Surrogate-model predictions

We ran ML-r2SCAN+rVV10 on α-Pt2Si(112)/hexagonal Hf(0001) and found that its ideal work of separation (W_sep) is 4.66 J m-2.

When trigonal BaMg2Sb2(10-11)/trigonal Nd2O2Se(01-11) is calculated with ML-r2SCAN+rVV10, the ideal work of separation (W_sep) is 0.69 J m-2.

We ran ML-r2SCAN+rVV10 on cubic BP(110)/orthorhombic Ca2SnO4(010) and found that its ideal work of separation (W_sep) is 2.14 J m-2.

When tetragonal Ta5Si3(101)/orthorhombic Ge2ON2(110) is calculated with ML-r2SCAN+rVV10 (remark: this method failed a lab check: work of separation), the ideal work of separation (W_sep) is 3.44 J m-2.

When cubic Laves phase PrPt2(110)/cubic Li2Te(110) is calculated with ML-r2SCAN+rVV10 (remark: this method failed a lab check: work of separation), the ideal work of separation (W_sep) is 1.13 J m-2.

When cubic TiC(100)/WC-type MoP(10-10) is calculated with ML-r2SCAN+rVV10, the ideal work of separation (W_sep) is 1.61 J m-2.

We ran ML-r2SCAN+rVV10 on hexagonal Mo2GaC(0001)/monoclinic BiVO4(11-1) (remark: this method failed a lab check: work of separation) and found that its ideal work of separation (W_sep) is 2.17 J m-2.

When tetragonal TaAs(101)/cubic CsF(100) is calculated with ML-r2SCAN+rVV10 (remark: this method failed a lab check: work of separation), the ideal work of separation (W_sep) is 0.23 J m-2.

We ran ML-r2SCAN+rVV10 on orthorhombic PtSi(100)/orthorhombic RuAs2(001) (remark: this method failed a lab check: work of separation) and found that its ideal work of separation (W_sep) is 2.72 J m-2.

We ran ML-r2SCAN+rVV10 on D022 NbGa3(001)/trigonal Si3N4(10-10) (remark: this method failed a lab check: work of separation) and found that its ideal work of separation (W_sep) is 2.13 J m-2.

We ran ML-r2SCAN+rVV10 on hexagonal YB2(10-11)/rhombohedral MoS2(0001) (remark: this method failed a lab check: work of separation) and found that its ideal work of separation (W_sep) is 0.94 J m-2.

We ran ML-r2SCAN+rVV10 on cubic MgSe(100)/cubic BaZrO3(110) and found that its ideal work of separation (W_sep) is 0.93 J m-2.

When P63/mmc Sm(0001) on C2/m Sc2Si2O7(010) is calculated with ML-r2SCAN+rVV10 (remark: this method failed a lab check: work of separation), the ideal work of separation (W_sep) is 1.58 J m-2.

We ran ML-r2SCAN+rVV10 on a Sc(0001) coating on BaWO4(001) (remark: this method failed a lab check: a work of adhesion's change between two substrates) and found that its separation work is 1.94 J m-2.

When monoclinic Ni3Sn4(100)/trigonal Sm2O2S(0001) is calculated with ML-r2SCAN+rVV10 (remark: this method failed a lab check: work of separation), the ideal work of separation (W_sep) is 1.29 J m-2.

When cubic LaH2(110)/cubic CaO(100) is calculated with ML-r2SCAN+rVV10 (remark: this method failed a lab check: work of separation), the ideal work of separation (W_sep) is 0.75 J m-2.

When CsCl-type YbPd(110)/trigonal SiO2(01-11) is calculated with ML-r2SCAN+rVV10 (remark: this method failed a lab check: work of separation), the ideal work of separation (W_sep) is 2.24 J m-2.

We ran ML-r2SCAN+rVV10 on cubic SrS(100)/hexagonal AlN(10-10) and found that its ideal work of separation (W_sep) is 0.81 J m-2.

We ran ML-r2SCAN+rVV10 on a CuAu(101) coating on polar orthorhombic hafnia-type ZrO2(210) (remark: this method failed a lab check: a work of adhesion's change between two substrates) and found that its separation work is 0.84 J m-2.

When a CoAl(110) coating on Mo2C(101) is calculated with ML-r2SCAN+rVV10 (remark: this method has passed no lab check, and failed one on pairs that react), the separation work is 3.74 J m-2.

We ran ML-r2SCAN+rVV10 on CsCl-type PrCd(110)/tetragonal Sn(100) and found that its ideal work of separation (W_sep) is 1.72 J m-2.

We ran ML-r2SCAN+rVV10 on CuZn(110) on NiSi2(110) (fluorite structure) (remark: this method has passed no lab check, and failed one on pairs that react) and found that its separation work is 2.68 J m-2.

We ran ML-r2SCAN+rVV10 on orthorhombic ScSi(001)/monoclinic ZrS3(001) (remark: this method failed a lab check: work of separation) and found that its ideal work of separation (W_sep) is 1.41 J m-2.

When cubic LaB6(111)/ε-GaSe(0001) is calculated with ML-r2SCAN+rVV10 (remark: this method failed a lab check: work of separation), the ideal work of separation (W_sep) is 0.34 J m-2.

When Ce(001) on CaCO3(10−14) (calcite structure) is calculated with ML-r2SCAN+rVV10 (remark: this method failed a lab check: a work of adhesion's change between two substrates), the separation work is 0.81 J m-2.

We ran ML-r2SCAN+rVV10 on a Co(0001) coating on ZrC(001) (remark: this method has passed no lab check, and failed one on pairs that react) and found that its separation work is 2.99 J m-2.

When bcc Ta(111)/cubic Rb2O(111) is calculated with ML-r2SCAN+rVV10 (remark: this method failed a lab check: work of separation), the ideal work of separation (W_sep) is 2.08 J m-2.

When Fm-3m Au(111) on Pm-3m TlBr(110) is calculated with ML-r2SCAN+rVV10 (remark: this method failed a lab check: work of separation), the ideal work of separation (W_sep) is 0.67 J m-2.

When I4/m Ti4O5(100) on Cmcm Zr3AlN(001) is calculated with ML-r2SCAN+rVV10, the ideal work of separation (W_sep) is 2.4 J m-2.

When Fm-3m Au(100) on P21/c Pb2O3(10-1) is calculated with ML-r2SCAN+rVV10 (remark: this method failed a lab check: work of separation), the ideal work of separation (W_sep) is 1.04 J m-2.

When C15 ScNi2(110)/cubic Ir(100) is calculated with ML-r2SCAN+rVV10, the ideal work of separation (W_sep) is 5.32 J m-2.

When cubic SnF3(100)/δ-UO3(110) is calculated with ML-r2SCAN+rVV10, the ideal work of separation (W_sep) is 0.76 J m-2.